Machine-learning estimates, not calculations

| formula | space group | case | method | result |
|---|---|---|---|---|
| Sc2O3 | Ia-3 | Br in interstitial configuration [+1], bixbyite | surrogate HSE06 | migration energy 1.66 eV |
| diamond | - | O interstitial in charge state 0 | ML-estimated HSE06 | rate-limiting migration barrier 3.69 eV |